ZnAl10O16 (space group R3m), F on O's site, in the growth that favours it most by ML-r2SCAN with HSE06 band edges (remark: further charges may be stable) → formation energy ΔEf with the Fermi level at the center of the bandgap 0.19 eV
BaMg2Si7As7 (space group P42/mmc), As vacancy, in the growth that favours it most by ML-r2SCAN+rVV10 with HSE06 band edges (remark: further charges may be stable) → formation energy ΔEf with the Fermi level at the center of the bandgap 1.84 eV
lanthanum oxytelluride (space group I4/mmm, no. 139), H_{i} center, optimal growth conditions for forming the defect by ML-r2SCAN with HSE06 band edges (remark: further charges may be stable) → formation energy ΔEf with the Fermi level at the center of the bandgap 1.47 eV
Cu2 Ge1 S1 Te3 Zn1 (space group Cm, no. 8), Li_{i} center by an ML model of the study of a defect (r2SCAN+rVV10, against HSE06's band edges) (remark: further charges may be stable) → mid-gap defect formation energy in the most favourable chemical-potential limit 0.94 eV
ordered Mg0.5Zn0.5Se (space group R3m, no. 160), Br_{Se} center, optimal growth conditions for forming the defect by ML-r2SCAN with HSE06 band edges (remark: further charges may be stable) → formation energy ΔEf with the Fermi level at the center of the bandgap 0.00 eV
Mg2TiO4 (space group P4122), N on O's site by an ML model of the study of a defect (r2SCAN, against HSE06's band edges) (remark: further charges may be stable) → mid-gap defect formation energy in the most favourable chemical-potential limit 2.18 eV
As1 Mg1 P1 Si1 (space group I2_12_12_1, no. 24), S_{i} center by an ML model of the study of a defect (r2SCAN, against HSE06's band edges) (remark: further charges may be stable) → mid-gap defect formation energy in the most favourable chemical-potential limit 2.73 eV
Cs5Rb19Te12 (space group P-62m), Rb vacancy, in the growth that favours it most by ML-r2SCAN+rVV10 with HSE06 band edges (remark: further charges may be stable) → formation energy ΔEf with the Fermi level at the center of the bandgap 0.52 eV
RuPSe (space group P21/c), F on Se's site, in the growth that favours it most by ML-r2SCAN with HSE06 band edges (remark: further charges may be stable) → formation energy ΔEf with the Fermi level at the center of the bandgap 2.11 eV
Mg2 O3 Zn1 (space group Imm2, no. 44), Al_{Zn} center, optimal growth conditions for forming the defect by ML-r2SCAN with HSE06 band edges (remark: further charges may be stable) → formation energy ΔEf with the Fermi level at the center of the bandgap -0.73 eV
Al5 Ca1 Cu1 S10 W1 (space group P-3, no. 147), H_{i} center by an ML model of the study of a defect (r2SCAN+rVV10, against HSE06's band edges) (remark: further charges may be stable) → mid-gap defect formation energy in the most favourable chemical-potential limit 1.11 eV
As1 Si1 Te3 (space group R-3, no. 148), P_{Te} center, optimal growth conditions for forming the defect by ML-r2SCAN+rVV10 with HSE06 band edges (remark: further charges may be stable) → formation energy ΔEf with the Fermi level at the center of the bandgap 0.40 eV
Mg2HgZnS4 (space group I-4), Li on Zn's site, in the growth that favours it most by ML-r2SCAN+rVV10 with HSE06 band edges (remark: further charges may be stable) → formation energy ΔEf with the Fermi level at the center of the bandgap 0.30 eV
lanthanum orthovanadate (space group I4_1/amd, no. 141), Mg_{La} center by an ML model of the study of a defect (r2SCAN, against HSE06's band edges, with one trapped carrier's self-interaction removed) (remark: further charges may be stable) → mid-gap defect formation energy in the most favourable chemical-potential limit 2.02 eV
Li2HgSnTe4 (space group I-42m), Hg vacancy, in the growth that favours it most by ML-r2SCAN+rVV10 with HSE06 band edges (remark: further charges may be stable) → formation energy ΔEf with the Fermi level at the center of the bandgap 1.38 eV
LiGeSe2 (space group P-1), Sb on Se's site, in the growth that favours it most by ML-r2SCAN with HSE06 band edges (remark: further charges may be stable) → formation energy ΔEf with the Fermi level at the center of the bandgap 1.09 eV